Estimates, from a fitted model

ML-estimated bandgap [eV]:
ZnGaGeSe 1.3
HfS1.9Se0.1 1.8
Ti2PtSe6 0.28
Gd2FeCr0.2Mn0.8O6 (P21/c) 1.4
GdSeClO₄ 4.8
CuGa₀.₉In₀.₁S₂ 2.3
Gd₂NiO₄ 3.5
orthorhombic Mn₂.₇₆Sn₀.₂₄O₄ (Pbam) 2.1